Estimated by a model fitted to DFT

Pt3Sn(111)/rock salt-type barium oxide (110) by surrogate r²SCAN+rVV10 (remark: this method failed a lab check: a work of adhesion's change between two substrates) -> interfacial cleavage energy 1.2 J/m^2
Pm-3m LaZn(111) on Pm-3m VIr3(111) by surrogate r²SCAN+rVV10 -> work of separation (WoS) 3.46 J/m^2